Machine-learning estimates, not calculations

Task: estimate the surrogate r2SCAN+rVV10 result for Pm-3m HfRu(110) on P63/mmc Mg(0001).
Answer: interfacial work of separation 2.4 J/m^2

Task: estimate the surrogate r2SCAN+rVV10 result for LiRhO2(10-14) covered by Pt(100) (remark: this method failed a lab check: work of separation).
Answer: interfacial work of separation 2.1 J/m^2